However they are worded, all statements below give machine-learned estimates of the named method's results, not calculations or measurements. Some random noise has been added.

Question: For an overlayer of TiN(001) on HfO$_{2}$(100) (polar orthorhombic hafnia type) with 4.0e14 C atoms per square centimetre at the buried interface (remark: not checked against measurements), what is the work of separation (relaxed, with the impurity staying on whichever surface gives the lower energy) in ML-estimated DFT-r2SCAN? Answer: 1.2 J m-2.
If ML-estimated r2SCAN+rVV10 is used for Pb(001)/molybdenum disilicide-type WSi$_{2}$(110) with 5.0 atoms of H per square nanometre between film and substrate (remark: this method has passed no lab check, and failed one on pairs that react), the resulting relaxed separation work (lower of the values for leaving the impurity on the film or on the substrate) is 0.8 J m-2.
The ML-estimated DFT-r2SCAN value of the interfacial work of separation for the Ag(111)-on-α-MoB-type MoB(112) interface carrying 12.1 atoms/nm² of Al (remark: not checked against measurements) is 2.2 J m-2.
Note on Ga$_{2}$O$_{3}$(010) (β-gallia type) covered first with F at an areal density of 6.5 nm^-2 and then with Au(001) (remark: this method failed a lab check: a work of adhesion's change between two substrates): film-substrate work of separation (including relaxation, with the impurity remaining on the surface where it is more stable) with ML-estimated r2SCAN+rVV10 is 2.12 J m-2.
The ML-estimated r2SCAN+rVV10 relaxed interfacial work of separation for scheelite-type SrMoO$_{4}$(001) covered first with an amount of O equivalent to 2/3 ML and then with Zn(0001) (remark: this method failed a lab check: a work of adhesion's change between two substrates) is 0.54 J m-2.
Property: film-substrate work of separation (including relaxation, with the impurity remaining on the surface where it is more stable); system: Pd(001)/rock salt-type TiN(001) with H at a dose of 9.8e14 cm^-2 between film and substrate (remark: not checked against measurements); ML-estimated DFT-r2SCAN value: 1.45 J m-2.
For the relaxed separation energy per unit area for an interface holding Mn at an areal density of 2.8 nm^-2 between CuPd(110) and X1 oxyorthosilicate-type La$_{2}$SiO$_{5}$($\bar{1}$01) (remark: this method failed a lab check: a work of adhesion's change between two substrates), the ML-estimated r2SCAN+rVV10 value is 1.2 J m-2.
For the Au(111)/rock salt-type SrO(001) stack with 0.61 ML of S between the layers (remark: not checked against measurements), the ML-estimated DFT-r2SCAN relaxed separation work (lower of the values for leaving the impurity on the film or on the substrate) is 0.3 J m-2.
Result for a film of In(101) on rock salt-type ZrC(110) with 13.9 S atoms per square nanometre at the interface (remark: not checked against measurements), ML-estimated DFT-r2SCAN level, work of separation: 1.2 J m-2.
System: Zr-terminated orthorhombic perovskite-type CaZrO$_{3}$(010) covered first with a sheet density of 7.8e14 P atoms per cm² and then with Nb(110) (remark: not checked against measurements); functional: ML-estimated DFT-r2SCAN; separation energy per unit area (after relaxation, impurity kept on the side that minimizes the energy): about 0.61 J m-2.
For reference, the ML-estimated r2SCAN+rVV10 work of adhesion (energy per area to part the interface into relaxed surfaces, leaving the impurity where the energy is lower) for Ag(111) on Co2Si-type Ni$_{2}$Si(210) with N at 0.58 monolayer coverage trapped beneath the film (remark: this method has passed no lab check, and failed one on pairs that react) is about 1.59 J m-2.
System: the Cd(0001)/B-terminated CuAl2-type Mo$_{2}$B(001) interface after the addition of B at 9.0 atoms per nm² (remark: not checked against measurements); functional: ML-estimated DFT-r2SCAN; relaxed separation work (lower of the values for leaving the impurity on the film or on the substrate): 1.0 J m-2.
